ML estimates for possibly hypothetical materials (not calculations):

* BaSeNi (space group P4/nmm): ML-r2SCAN unscreened plasma frequency 1.31 eV
* Tb2Fe14Ga3 (space group R3m): ML-r2SCAN (remark: 4f levels left out) estimated bandgap energy 0.00 eV
* amorphous Ge–Sb–S (7 at.% Ge, 18 at.% Sb and 75 at.% S): ML-r²SCAN+D3 (remark: a learned potential made the glass) estimated band gap (tail states excluded) 1.73 eV
* Sc4MgIr2 (space group R-3m): ML-r2SCAN unscreened plasma frequency 2.98 eV
* SrY2 (space group P63/mmc): ML-r2SCAN ρ(300 K) 98 uOhm cm
* Gd8Sn3Te4S (space group R-3m): ML-r²SCAN+rVV10 unscreened plasma frequency 2.65 eV
* YIn on GaN(000-1): ML-r2SCAN interfacial energy per unit area (γ_int) 0.36 J m⁻²
* Al0.8125Ga0.1875As0.9375P0.0625/Al0.6875Ga0.3125As on GaAs(001): ML-HSE06 + spin-orbit coupling (remark: this method failed a lab check) ΔEc (second layer relative to the first layer) 0.09 eV
* Ta5W5Mo2 (space group C2/m): ML-r2SCAN ρ(300 K) 7.4 uOhm cm
* R-3 MgTiO3(01-12) on Immm Rb2PtS2(001): ML-r²SCAN+rVV10 (remark: this method failed a lab check) ideal work of separation 0.45 J m⁻²
* Li2TaAlBPN6 (space group P212121): ML-HSE06 ion-clamped dielectric constant 4.78
* 1L-GeS in contact with Pd(110): ML-r²SCAN+rVV10 work of adhesion W_adh for rigid separation 3.46 J m⁻²
* amorphous Al55In45 oxide: ML-r²SCAN+rVV10 (remark: a learned potential made the glass) formation energy -2.56 eV per atom
* HfCrMoO8 (space group Pmmn): ML-r2SCAN average linear thermal expansivity at room temperature 10.0 ppm/K
* Fe6Si3Bi2PdO18 (space group Pc): ML-r²SCAN+U heat of formation -1.96 eV per atom
* ZrTa3AgPd3Rh4Au4 (space group P2/m), one silver and one rhodium atom with their lattice sites swapped, charge: 0: ML-r2SCAN energy required to interchange two atoms on nearby lattice sites 0.02 eV
* amorphous HfSiMgOx (Hf:Si:Mg = 72:15:13): ML-r²SCAN with HSE06's shift (remark: a learned potential made the glass; this method failed a lab check) estimated Tauc band gap 5.67 eV
* FePd5Pt2(010) surface (space group Pbam): ML-r2SCAN CO adsorption energy using the regularized-restored SCAN (r²SCAN) functional -1.87 eV
* Y8Ta24MgHg7 (space group P4mm), (001) surface: ML-RPBE energy of hydrogen adsorption with the revised Perdew–Burke–Ernzerhof (RPBE) functional -0.39 eV
* CuCd2GaS4 (space group Pmn21): ML-r2SCAN ε∞ (r2SCAN) 6.40
* V4BeI5 (space group C2/m): ML-r²SCAN+rVV10 incompressibility 19.5 GPa
* V3Ge (space group I4/mmm): ML-r2SCAN (remark: without LO-TO splitting) highest-frequency Γ mode without LO–TO splitting 301 cm-1
* La6Y4Te20Rh5 (space group R3m): ML-r2SCAN estimated bandgap energy 0.00 eV
* monolayer BiOCl on TiSe2: ML-r²SCAN+rVV10 work of adhesion W_adh for rigid separation 0.22 J m⁻²
* Fm-3m SrS(100) on P4mm BaTiO3(210): ML-r²SCAN+rVV10 with HSE06 band edges ΔEv (film relative to the substrate) 0.85 eV
* orthorhombic YGe(010)/monoclinic V2O5(001) interface: ML-r²SCAN+rVV10 with HSE06 band edges (remark: this method failed a lab check) barrier height ΦBn 0.28 eV
* La2Ru2Ga3 (space group C2/m): ML-r2SCAN unscreened plasma frequency 3.21 eV
* K2Li(SCN)3 (space group Pna21): ML-r2SCAN ion-clamped dielectric constant 2.78
* SrCrC (space group P4/nmm): ML-r²SCAN+rVV10 estimated bandgap energy 0.00 eV
* TcMo (space group Fd-3m), (111) surface: ML-r2SCAN surface energy 2.99 J m⁻²
* Ti3Fe21Ge2C3 (space group P-1): ML-r2SCAN average linear thermal expansivity at room temperature 9.8 ppm/K
* Y2Ge6PtW4O29 (space group R-3): ML-r²SCAN, quasi-harmonic to first order αV/3 at room temperature (r2SCAN) 5.2 ppm/K